Machine-learning estimates for possibly hypothetical materials

1. amorphous Y0.9Al0.1O1.5–InAlAs2 interface: ML-r2SCAN with hybrid band edges (remark: a learned potential made the glass; this method failed a lab check) ΔE_c (barrier for electrons) 1.74 eV